ML-r²SCAN+rVV10 gives the SmNa3P2S8 (001) surface (P21) (from the bulk band edges) (remark: 4f levels left out) an electron affinity of 2.83 eV. ML-HSE gives the (101) surface of In2GeSe (I-42d) (from the bulk band edges) an electron affinity of 4.62 eV. ML-HSE gives a (10$\bar{1}$)-oriented surface of Al$_2$Ga$_2$CoSi$_2$Te$_6$ (C2/c) (from the bulk band edges) an electron affinity of 4.02 eV. ML-HSE predicts that a (310)-oriented surface of Sc$_2$WO$_6$ (P4$_2$/mnm) (from the bulk band edges) has an electron affinity of 4.13 eV. ML-r²SCAN gives a (010)-oriented surface of Mg$_2$Ta$_2$O$_7$ (Cmc2$_1$) (from the bulk band edges) an electron affinity of 3.49 eV. ML-HSE predicts that a (11$\bar{2}$0)-oriented surface of AgAl(SeO$_4$)$_2$ (P$\bar{3}$) (from the bulk band edges) has an electron affinity of 4.76 eV. ML-HSE gives a (10$\bar{1}$4)-oriented surface of GaRhF$_6$ (R$\bar{3}$) (from the bulk band edges) an electron affinity of 5.98 eV. ML-r²SCAN predicts that a (10$\bar{1}$0)-oriented surface of SrMgAl$_4$O$_8$ (P6$_3$22) (from the bulk band edges) has an electron affinity of 1.88 eV. ML-r²SCAN gives a (001)-oriented surface of ordered BaZn$_{0.5}$Mg$_{0.5}$CuO$_3$ (P4/mmm) (from the bulk band edges) an electron affinity of 2.20 eV. ML-HSE gives a (010)-oriented surface of Ca$_3$Ga$_{10}$SiO$_{20}$ (C2/m) (from the bulk band edges) an electron affinity of 3.35 eV. ML-r²SCAN predicts that the (100) surface of Ba3Ge8P18Pt4 (C2/c) (from the bulk band edges) has an electron affinity of 3.92 eV. ML-r²SCAN+rVV10 gives a (110)-oriented surface of Fe$_3$Cu$_4$Ni$_2$Sn$_3$Se$_{12}$ (Pmn2$_1$) (from the bulk band edges) an electron affinity of 4.85 eV. ML-HSE gives a (110)-oriented surface of Rb$_2$LiCo(CO)$_6$ (Fm$\bar{3}$m) (from the bulk band edges) an electron affinity of 1.58 eV. ML-HSE gives the (0001) surface of DyZnPO (R-3m) (from the bulk band edges) (remark: 4f levels left out) an electron affinity of 2.50 eV. ML-HSE predicts that the (110) surface of Ag2GeSe2O (Cmc21) (from the bulk band edges) has an electron affinity of 4.86 eV. ML-r²SCAN gives a (010)-oriented surface of olivine-type lithium zinc bromide (from the bulk band edges) an electron affinity of 2.85 eV. ML-r²SCAN gives a (110)-oriented surface of sodium europium molybdate (I$\bar{4}$m2) (from the bulk band edges) an electron affinity of 7.03 eV. ML-r²SCAN+rVV10 gives a (101)-oriented surface of MgCd$_2$Te$_3$ (Cc) (from the bulk band edges) an electron affinity of 3.98 eV. ML-HSE gives a (10$\bar{2}$)-oriented surface of magnesium hydrogen selenite (P2$_1$/c) (from the bulk band edges) an electron affinity of 1.89 eV. ML-HSE predicts that a (101)-oriented surface of Ra$_4$YSbO$_8$ (Cmmm) (from the bulk band edges) has an electron affinity of -0.09 eV. ML-r²SCAN gives a (111)-oriented surface of Ra$_2$InNbO$_6$ (Fm$\bar{3}$m) (from the bulk band edges) an electron affinity of 0.33 eV. ML-r²SCAN predicts that a (212)-oriented surface of Ge$_6$P$_6$Se$_5$S$_4$ (P$\bar{1}$) (from the bulk band edges) has an electron affinity of 4.19 eV. ML-HSE gives a (107)-oriented surface of Ba$_2$CoF$_6$ (I4/mmm) (from the bulk band edges) an electron affinity of 1.98 eV. ML-r²SCAN gives a (001)-oriented surface of SrMn$_4$Cd$_3$Se$_2$S$_6$ (Cmce) (from the bulk band edges) an electron affinity of 3.84 eV.